Estimates for ideal, clean interfaces

When baddeleyite-structured ZrO2(111) with a Mo(110) overlayer is calculated with surrogate r²SCAN+rVV10 (remark: this method failed a lab check: a work of adhesion's change between two substrates), the reversible work per unit area to separate the interface into two free surfaces is 1.8 J/m². We ran surrogate r²SCAN+rVV10 on MgB-terminated MgB2(10−14) with a CuZn(110) overlayer (remark: this method has passed no lab check, and failed one on pairs that react) and found that its reversible work per unit area to separate the interface into two free surfaces is 2.25 J/m². We ran surrogate r²SCAN+rVV10 on P4/mmm FePt(101) on Fd-3m HfMo2(111) and found that its work per unit area to separate the interface into two free surfaces is 4.76 J/m². We ran surrogate r²SCAN+rVV10 on the hexagonal CdSe(0001)A/rhombohedral KPrS2(0001) interface and found that its work per unit area to separate the interface into two free surfaces is 0.34 J/m². We ran surrogate r²SCAN+rVV10 on the orthorhombic SrSn(111)/tetragonal In(101) interface and found that its work per unit area to separate the interface into two free surfaces is 1.07 J/m². We ran surrogate r²SCAN+rVV10 on C2/m Sr2Ru3O10(10-1) on P212121 BaSiO3(001) (remark: this method failed a lab check: work of separation) and found that its work per unit area to separate the interface into two free surfaces is 0.84 J/m². When the cubic RuAl(100)/cubic NaI(110) interface is calculated with surrogate r²SCAN+rVV10 (remark: this method failed a lab check: work of separation), the work per unit area to separate the interface into two free surfaces is 1.09 J/m². We ran surrogate r²SCAN+rVV10 on Fm-3m VH2(110) on I-42d CuInSe2(110) (remark: this method failed a lab check: work of separation) and found that its work per unit area to separate the interface into two free surfaces is 1.35 J/m². We ran surrogate r²SCAN+rVV10 on the cubic Ni(110)/cubic PtAl(100) interface and found that its work per unit area to separate the interface into two free surfaces is 3.56 J/m². We ran surrogate r²SCAN+rVV10 on Fm-3m Rh(111) on P63/mcm Zr5Al3C(0001) and found that its work per unit area to separate the interface into two free surfaces is 5.08 J/m². When the rhombohedral RbLaSe2(10-14)/cubic CdF2(110) interface is calculated with surrogate r²SCAN+rVV10, the work per unit area to separate the interface into two free surfaces is 0.84 J/m². We ran surrogate r²SCAN+rVV10 on the cubic Ba3SnO(100)/cubic Al(100) interface and found that its work per unit area to separate the interface into two free surfaces is 1.37 J/m².